## TiH2/4H-SiC(0001) contact
ML-r2SCAN with HSE06 band edges results
remark: this method failed a lab check
E_c − E_F at the interface: 0.59 eV

## Au3Cu on GaSb(001)
ML-r2SCAN with HSE06 band edges results
remark: this method failed a lab check
E_c − E_F at the interface: 0.41 eV